Please note that all values here are machine-learned estimates of the indicated method's results, not actual calculations or measurements. Some random noise has been added.

Result for a pair made of a gallium substitutional on germanium and a gold substitutional on silicon in zincblende Si$_{0.5}$Ge$_{0.5}$ (F$\bar{4}$3m, an ordered alloy), ML-DFT-HSE06 level, association energy (neutral defects, isolated defects minus complex): 0.7 eV.
The short answer is that the ML-DFT-r2SCAN segregation energy (dopant energy at the best interface site minus that inside the semiconductor) for the NiGa/Si(111) heterointerface hosting an extra C atom between lattice sites (remark: an idealized interface) is -2.2 eV.
Note on a substitutional C atom where Co (hcp) meets Si(001) (remark: an idealized interface): interface segregation energy with ML-DFT-r2SCAN is -0.6 eV.
Turning to Br on Ge's site next to interstitial Mo in diamond-cubic Ge (Fd-3m), the ML-DFT-HSE06 binding energy (positive means attraction) for neutral defects amounts to 2.06 eV.
The short answer is that the ML-DFT-r2SCAN segregation energy for the Al interstitial in the interfacial region of Ti3Rh5/Si(111) (remark: an idealized interface) is -3.2 eV.
Note on the Fe(110)/Ni2B(101) boundary decorated with 3.9 atoms/nm² of H (remark: not checked against measurements): film-substrate work of separation (including relaxation, with the impurity remaining on the surface where it is more stable) with ML-DFT-r2SCAN is 3.65 J m⁻².
In the ML-DFT-HSE06 description of the O self-interstitial complexed with a Cu interstitial in sinoite (disilicon dinitride oxide), the binding energy of the complex for neutral defects (energy released on pairing) is about 3.52 eV.
The ML-DFT-r2SCAN functional places the best-site segregation energy (interface minus semiconductor interior) for WC on Si(001) with N on the Si sublattice at the interface (remark: an idealized interface) at -2.8 eV.
When Mg_Ge–Nb_Ge in diamond-cubic Ge is treated with ML-DFT-HSE06, the binding energy (positive if they attract) (between neutral defects) is about 2.0 eV.
Going by ML-DFT-r2SCAN, the interfacial work of separation (both surfaces relaxed, impurity retained by the one that binds it more strongly) for In(101) in contact with 4H-structured SiC(11-20) across an interface containing 12.1 atoms of Al per square nanometre (remark: not checked against measurements) should be about 1.14 J m⁻².
Estimated E_bind (neutral pair from neutral constituents, positive = bound) for the boron-barium pair (B_Zr–Ba_Zr) in monoclinic zirconia (No. 14) (ML-DFT-HSE06): 0.9 eV.
